Estimates, from a fitted model

Columns: ML-estimated electron effective mass [free electron masses]; ML-estimated rigidity [GPa]
Ga0.96Al0.04P, 0.329, 54
KTaS3, 0.487, 18.4
Zn3InFeO6, 1.22, 58
Cs2Ba2Mo9SO32, 5.4, 22.5
PdSiS3, 0.67, 13.4
CdGa2Os2S8, 2.00, 30.7
KNaZrCl6, 4.07, 7.7
Zn2.81Hg1.19Se4, 0.098, 23.4
Cd3N2, 0.0484, 41.5
TcF4, 14.1, 19.4
Sr6In2Ga3P9, 0.367, 31.5
HgO0.2S0.8 [No. 186], 0.161, 13.9
La8Cu3Mo2Pd3O22, 3.41, 46.9
GaFeZn2O5, 6.9, 62
MgCd3Ga2S7, 0.228, 20.4
K3InP2, 0.206, 11.3
CoAl2S4 [No. 227], 2.03, 42.5
CsNbSe3, 0.61, 10.5
SiZn2, 0.288, 51
Ba2YbNbS6, 1.71, 28.8
Ba6BiAl6P11, 0.69, 28.7
Zn3.57Cd0.43Se4, 0.139, 26.5
SrHg4Se5, 0.099, 16.9
Sr3PCl3, 0.51, 23.0
Pr2Br5, 1.86, 12.0
Ca5As8, 0.415, 33.5
Pb0.8Ge0.2S, 0.313, 17.7
YGaZnO4, 0.354, 62
Na6W6S2O25 [No. 5], 4.46, 21.4
HgS2, 0.497, 19.2